crystal	method	remark	work per unit area to separate the interface into two free surfaces [J/m^2]
P$\bar{3}$m1 Ag$_2$BaS$_2$ (0001)/I4$_1$/amd TbPO$_4$ (100) stack	ML-r2SCAN+rVV10	this method failed a lab check	0.51
C2/c Cu$_6$Sn$_5$ (001)/Cmcm Sr$_2$Ta$_2$O$_7$ (010) stack	ML-r2SCAN+rVV10	this method failed a lab check	0.65
Fm$\bar{3}$m ZrO$_2$ (110)/P3$_1$21 GaAsO$_4$ (0001) stack	ML-r2SCAN+rVV10	this method failed a lab check	1.97
F$\bar{4}$3m BeS (111)B/P4$_2$/mnm RuO$_2$ (110) stack	ML-r2SCAN+rVV10	this method failed a lab check	1.46
Fm$\bar{3}$m Al (100)/Fd$\bar{3}$m LaPt$_2$ (100) stack, fit 2	ML-r2SCAN+rVV10	this method failed a lab check	3.16
Pm$\bar{3}$m MgAu (110)/P3$_1$21 BaZnO$_2$ (0001) stack	ML-r2SCAN+rVV10	this method failed a lab check	1.80
Fd-3m Si(110) on Pnma CaTiO3(001), fit 2	ML-r2SCAN+rVV10	this method failed a lab check	1.81
P$\bar{3}$m1 ZrSe$_2$ (0001)/Pnma TiSi (001) stack	ML-r2SCAN+rVV10	this method failed a lab check	0.87
P$\bar{4}$2$_1$c Pd$_4$S (001)/Pnma ZrPtGe (001) stack	ML-r2SCAN+rVV10	this method failed a lab check	3.93
Pm$\bar{3}$m CoGa (111)/Immm Na$_2$PtO$_2$ (001) stack, fit 2	ML-r2SCAN+rVV10	this method failed a lab check	1.26
F$\bar{4}$3m CdS (110)/P6/mmm YGa$_2$ (11$\bar{2}$0) stack	ML-r2SCAN+rVV10	this method failed a lab check	1.58
P4/mmm TiAlN2(001) [rock salt (100)] on P63/mmc BN(0001)	ML-r2SCAN+rVV10	this method failed a lab check	0.50
Fd$\bar{3}$m ZrW$_2$ (111)/Pnma SrZnO$_2$ (001) stack	ML-r2SCAN+rVV10	this method failed a lab check	3.24
I4/mmm Sr$_3$Ti$_2$O$_7$ (001)/Imma SiB$_3$ (110) stack, fit 2	ML-r2SCAN+rVV10	this method failed a lab check	1.70
P63/mmc MnSb(10-10) on P-3m1 CaMg2Sb2(0001)	ML-r2SCAN+rVV10	this method failed a lab check	0.62
R$\bar{3}$c CaCO$_3$ (21$\bar{3}$4)/I4mm BaSrTi$_2$O$_6$ (100) [perovskite (110)] stack	ML-r2SCAN+rVV10	this method failed a lab check	1.17
P$\bar{3}$1m Ta$_2$N (0001)/Ibam SiS$_2$ (010) stack	ML-r2SCAN+rVV10	this method failed a lab check	2.61
F-43m TiCoSb(110) on F-43m ZnS(110)	ML-r2SCAN+rVV10	this method failed a lab check	1.45
R-3m RbNdSe2(10-14) on P-3m1 HfSe2(0001)	ML-r2SCAN+rVV10	this method failed a lab check	0.33
P6422 TaSi2(10-10) on C2/m Lu2Si2O7(110)	ML-r2SCAN+rVV10	this method failed a lab check	1.50
F$\bar{4}$3m YNiSb (110)/P$\bar{3}$m1 Sb$_2$Te (0001) stack, fit 2	ML-r2SCAN+rVV10	this method failed a lab check	1.19
Pnma PdGe (111)/Pnma GdGaO$_3$ (110) stack	ML-r2SCAN+rVV10	this method failed a lab check	1.26
Cmcm V$_2$B$_3$ (010)/P4mm PbTiO$_3$ (100) stack	ML-r2SCAN+rVV10	this method failed a lab check	3.31
Fm-3m SrF2(111) on Fd-3m Si(111)	ML-r2SCAN+rVV10	this method failed a lab check	0.82
Fm$\bar{3}$m Na$_2$O (111)/F$\bar{4}$3m BeSe (110) stack	ML-r2SCAN+rVV10	this method failed a lab check	0.23
P63/mmc PdTe(10-10) on Fm-3m PbTe(110)	ML-r2SCAN+rVV10	this method failed a lab check	0.54
Pnma Nb$_2$C (100)/R$\bar{3}$c AlF$_3$ (10$\bar{1}$4) stack	ML-r2SCAN+rVV10	this method failed a lab check	1.29
P6/mmm MgB$_2$ (0001)/P4$_2$/mnm GeO$_2$ (110) stack	ML-r2SCAN+rVV10	this method failed a lab check	2.27
I4/mmm TiAl$_3$ (001)/P$\bar{3}$m1 Ti$_2$O (01$\bar{1}$1) stack	ML-r2SCAN+rVV10	this method failed a lab check	3.12
I4/mmm TaNi$_2$ (001)/Ibam SiSe$_2$ (010) stack	ML-r2SCAN+rVV10	this method failed a lab check	1.67
I4$_1$/a BaMoO$_4$ (001)/Aea2 Si$_2$CN$_4$ (100) stack	ML-r2SCAN+rVV10	this method failed a lab check	1.19
titanium(III) oxide (0001) on top of potassium tetrachloroplatinate (001)	ML-r2SCAN+rVV10	this method failed a lab check	1.11